Calculated results with some random noise added

monoclinic HfO2, nearest-neighbor pair of Sc replacing a Hf atom and Sc on the Hf site
functional: approximate HSE06
neutral complex dissociation energy: 1.06 eV

3C-SiC, B on C's site next to N on C's site
functional: approximate HSE06
binding energy (positive if they attract) (between neutral defects): 1.68 eV

h-BN, first-neighbour pair formed by the Si_B substitutional defect and Si at a site normally held by B
functional: approximate HSE06
stabilization energy of the pair in Si_B(0) + Si_B(0) → Si_B–Si_B(0): 0.89 eV

β-Ga2O3 (C2/m), one Li atom in place of a host Ga atom directly beside S on the O sublattice
functional: approximate HSE06
binding energy (positive if they attract) (Li_Ga(0) + S_O(+2) → Li_Ga–S_O(+2)): 4.44 eV